Q: What does ML-r2SCAN give for ZnCu$_{2}$Sc$_{3}$ (space group P$\bar{3}$m1, #164)?
A: The predicted band-gap energy is 0.0 eV.

Q: What does ML-r2SCAN give for Ag$_{3}$Sn deposited on N-terminated diamond (100)?
A: The specific interface energy γ$_{i}$ is 3.9 J/m².

Q: What does ML-HSE06+SOC give for the Si$_{1-x}$Ge$_{x}$ (x = 0.5)/In$_{0.0625}$Ga$_{0.9375}$P$_{0.6875}$Sb$_{0.3125}$ heterojunction (substrate: Ge(110)) (remark: this method failed a lab check)?
A: The CBM of In$_{0.0625}$Ga$_{0.9375}$P$_{0.6875}$Sb$_{0.3125}$ relative to Si$_{0.5}$Ge$_{0.5}$ is 0.4 eV.

Task: estimate the ML-HSE06+SOC result for the Al$_{0.75}$Ga$_{0.25}$As$_{0.75}$Sb$_{0.25}$/Al$_{0.0625}$Ga$_{0.9375}$As$_{0.75}$Sb$_{0.25}$ heterojunction (substrate: GaAs(001)) (remark: this method failed a lab check).
Answer: VBM of Al$_{0.75}$Ga$_{0.25}$As$_{0.75}$Sb$_{0.25}$ relative to Al$_{0.0625}$Ga$_{0.9375}$As$_{0.75}$Sb$_{0.25}$ -0.3 eV

Q: What does ML-r2SCAN give for VAg$_{2}$LiO$_{4}$ (space group I4/mmm, #139)?
A: The formation energy from the elements is -1.6 eV atom⁻¹.

Q: What does ML-r2SCAN with HSE06 band edges give for a substitutional F impurity at the O site in GeS$_{2}$O$_{6}$ (space group P2$_{1}$/c, #14) (remark: further charges may be stable)?
A: The (-/0) defect level above the top of the valence band is 4.2 eV.

Q: What does ML-r2SCAN+rVV10 give for amorphous Ge91Hf9 oxide (remark: a learned potential made the glass)?
A: The Young's modulus (Y) is 49 GPa.

Q: What does ML-r2SCAN give for a single Al ↔ Ga site swap in AlGa$_{3}$As$_{4}$ (space group P$\bar{4}$3m, #215) (charge: 0)?
A: The swap energy ΔE$_{swap}$ for two nearby atoms is 0.0 eV.

Task: estimate the ML-r2SCAN result for LaCu2 on 6H-SiC(0001).
Answer: specific interface energy γ$_{i}$ 1.3 J/m²

Task: estimate the ML-r2SCAN+rVV10 with HSE06 band edges result for Pm-3m K3OI(100) on P-6m2 InSe(0001).
Answer: VBM of K$_{3}$OI relative to InSe 0.7 eV

Task: estimate the ML-r2SCAN result for crystalline TaWC$_{2}$/a-HfO$_{2}$ (remark: a learned potential made the glass).
Answer: unrelaxed W$_{sep}$ 1.8 J/m²

Task: estimate the ML-HSE06 result for Ti$_{11}$ZnO$_{20}$ (space group Pm, #6).
Answer: predicted band-gap energy 1.2 eV

Q: What does ML-r2SCAN+rVV10 give for the TiS$_{2}$–1L-HfSe$_{2}$ interface?
A: The unrelaxed work of adhesion is 0.2 J/m².

Task: estimate the ML-r2SCAN on a learned potential's paths result for Mg migration by the vacancy mechanism in MgGeAs2 (space group I-42d) (charge: 2, path: the easiest).
Answer: activation energy for migration 0.7 eV

Task: estimate the ML-r2SCAN result for Pt and U on each other's sites in UCuPd2Pt4 (space group Cmmm) (charge: 0).
Answer: swap energy ΔE$_{swap}$ for two nearby atoms 2.2 eV

Q: What does ML-r2SCAN give for Ta$_{5}$NiGe$_{6}$(123) surface (space group Immm, #71)?
A: The WF is 4.5 eV.